ML estimates for possibly hypothetical materials

With ML-r2SCAN+rVV10, we obtain for melt-quenched amorphous Te-Ba-La-O (cation ratio Te:Ba:La = 62:36:2) (remark: a learned potential made the glass) a formation energy of -1.86 eV/atom. Calculations on amorphous Ta37Ga37Mo26 oxide with ML-r2SCAN+rVV10 (remark: a learned potential made the glass) yield a formation energy of -2.50 eV/atom. With ML-r2SCAN+rVV10, we obtain for melt-quenched amorphous hafnium-tellurium-selenium (12 at.% Hf, 78 at.% Te and 10 at.% Se) (remark: a learned potential made the glass) a formation energy of -0.14 eV/atom. Calculations on amorphous C77H23 at 2.401 g/cm³ with ML-r2SCAN+rVV10 (remark: a learned potential made the glass) yield a formation energy of 0.39 eV/atom. With ML-r2SCAN+rVV10, we obtain for amorphous Pb67Se33 oxide (remark: a learned potential made the glass) a formation energy of -1.26 eV/atom. With ML-r2SCAN+rVV10, we obtain for melt-quenched amorphous Li-doped Al$_{2}$O$_{3}$ (23 cation % Li) (remark: a learned potential made the glass) a formation energy of -3.09 eV/atom. Calculations on melt-quenched amorphous Si$_{25.6}$Al$_{11.5}$O$_{52.3}$N$_{10.7}$ with ML-r2SCAN+rVV10 (remark: a learned potential made the glass) yield a formation energy of -2.64 eV/atom. With ML-r2SCAN+rVV10, we obtain for melt-quenched amorphous tungsten-nitrogen-hydrogen (23 at.% W, 37 at.% N and 40 at.% H, mass density 2.348 g cm⁻³) (remark: a learned potential made the glass) a formation energy of -0.33 eV/atom. With ML-r2SCAN+rVV10, we obtain for melt-quenched amorphous Hf$_{13.9}$Zr$_{11.5}$Al$_{7.9}$Si$_{6.3}$O$_{30.2}$N$_{30.2}$ (remark: a learned potential made the glass) a formation energy of -2.46 eV/atom. With ML-r2SCAN+rVV10, we obtain for amorphous Al36Si32Sr16B16 oxide (remark: a learned potential made the glass) a formation energy of -3.07 eV/atom. Calculations on amorphous Sn57Zn27Ge16 oxide with ML-r2SCAN+rVV10 (remark: a learned potential made the glass) yield a formation energy of -1.70 eV/atom. Calculations on melt-quenched amorphous B:H (22 at.% H, mass density 2.492 g cm⁻³) with ML-r2SCAN+rVV10 (remark: a learned potential made the glass) yield a formation energy of 0.22 eV/atom. Calculations on melt-quenched amorphous Ta-Si-O (cation ratio Ta:Si = 66:34) with ML-r2SCAN+rVV10 (remark: a learned potential made the glass) yield a formation energy of -3.00 eV/atom. With ML-r2SCAN+rVV10, we obtain for amorphous Ca8Se47Te45 (remark: a learned potential made the glass) a formation energy of -0.07 eV/atom. With ML-r2SCAN+rVV10, we obtain for melt-quenched amorphous Mg-doped Ta$_{2}$O$_{5}$ (22 cation % Mg) (remark: a learned potential made the glass) a formation energy of -3.04 eV/atom. Calculations on amorphous tungsten-chromium-silicon (54 at.% W, 23 at.% Cr and 23 at.% Si) with ML-DFT-r2SCAN (remark: a learned potential made the glass) yield a formation energy of 0.20 eV/atom. With ML-r2SCAN+rVV10, we obtain for amorphous Ti59Al41 oxide (remark: a learned potential made the glass) a formation energy of -3.26 eV/atom. With ML-r2SCAN+rVV10, we obtain for melt-quenched amorphous Si-B-La-O (cation ratio Si:B:La = 71:16:13) (remark: a learned potential made the glass) a formation energy of -3.01 eV/atom. With ML-r2SCAN+rVV10, we obtain for melt-quenched amorphous W-Y-Ga-In-O (cation ratio W:Y:Ga:In = 28:29:27:16) (remark: a learned potential made the glass) a formation energy of -2.57 eV/atom. With ML-r2SCAN+rVV10, we obtain for melt-quenched amorphous (Al$_{0.53}$In$_{0.47}$)$_{2}$O$_{3}$ (remark: a learned potential made the glass) a formation energy of -2.53 eV/atom. Calculations on melt-quenched amorphous Ga$_{21.4}$W$_{15.5}$O$_{32.2}$N$_{30.9}$ with ML-r2SCAN+rVV10 (remark: a learned potential made the glass) yield a formation energy of -1.37 eV/atom. Calculations on melt-quenched amorphous Si-Al-Mg-O (cation ratio Si:Al:Mg = 55:28:17) with ML-r2SCAN+rVV10 (remark: a learned potential made the glass) yield a formation energy of -3.03 eV/atom. Calculations on amorphous Ta33Ge28N27Si12 oxide with ML-r2SCAN+rVV10 (remark: a learned potential made the glass) yield a formation energy of -2.35 eV/atom. With ML-r2SCAN+rVV10, we obtain for melt-quenched amorphous Si$_{30.1}$B$_{4.9}$Al$_{3}$O$_{41.5}$N$_{20.4}$ (remark: a learned potential made the glass) a formation energy of -2.21 eV/atom.